Learned estimates of DFT results for materials that may not exist (not simulated directly).

formula; functional; remark; E_c − E_F at the interface [eV]
c-BN(001) with a HfGa2 overlayer; ML-r2SCAN with HSE06 band edges; this method failed a lab check; 3.08
ScIn3 on 6H-SiC(0001); ML-r2SCAN with HSE06 band edges; this method failed a lab check; 0.97
InP(001) with a SrSi overlayer; ML-r2SCAN with HSE06 band edges; this method failed a lab check; 0.07
NiZn on AlGaN2(0001); ML-r2SCAN with HSE06 band edges; this method failed a lab check; 1.74
O-terminated diamond(001) with a Pt5Ga3 overlayer; ML-r2SCAN with HSE06 band edges; this method failed a lab check; 3.03
AlGaAs2(110) with a Ta2Co overlayer; ML-r2SCAN with HSE06 band edges; this method failed a lab check; 0.79
ZnO(000-1) with a MgPd overlayer; ML-r2SCAN with HSE06 band edges; this method failed a lab check; 0.12
Si(001) with a MgRh overlayer; ML-r2SCAN with HSE06 band edges; this method failed a lab check; 0.53
Si(110) with a Ta5As4 overlayer; ML-r2SCAN with HSE06 band edges; this method failed a lab check; 0.51
Pd2Ge on O-terminated diamond(001); ML-r2SCAN with HSE06 band edges; this method failed a lab check; 2.94
InP(001) with an YIr2 overlayer; ML-r2SCAN with HSE06 band edges; this method failed a lab check; 0.14
CdS(000-1) with a Nb3Ga2 overlayer; ML-r2SCAN with HSE06 band edges; this method failed a lab check; 0.44
InP(001) with a MoNi3 overlayer; ML-r2SCAN with HSE06 band edges; this method failed a lab check; 0.39
4H-SiC(000-1) with a LaGe overlayer; ML-r2SCAN with HSE06 band edges; this method failed a lab check; 2.21
4H-SiC(000-1) with a Lu5Si3 overlayer; ML-r2SCAN with HSE06 band edges; this method failed a lab check; 1.32
InP(110) with an Er2Pt overlayer; ML-r2SCAN with HSE06 band edges; "this method failed a lab check; 4f levels left out"; 0.16
GaSb(110) with a VPt overlayer; ML-r2SCAN with HSE06 band edges; this method failed a lab check; 0.39
AlGaN2(0001) with a V5Si3 overlayer; ML-r2SCAN with HSE06 band edges; this method failed a lab check; 1.40
c-BN(001) with a Ga overlayer; ML-r2SCAN with HSE06 band edges; this method failed a lab check; 3.12
YPt2 on β-Ga2O3(-201); ML-r2SCAN with HSE06 band edges; this method failed a lab check; -0.06
Ti3Rh5 on InAlAs2(001); ML-r2SCAN with HSE06 band edges; this method failed a lab check; 0.58
3C-SiC(001) with a Ti2AlC overlayer; ML-r2SCAN with HSE06 band edges; this method failed a lab check; 0.20
LaRu2 on In2AsP(110); ML-r2SCAN with HSE06 band edges; this method failed a lab check; -0.18
AlGaN2(0001) with a Sc2Pt overlayer; ML-r2SCAN with HSE06 band edges; this method failed a lab check; 1.07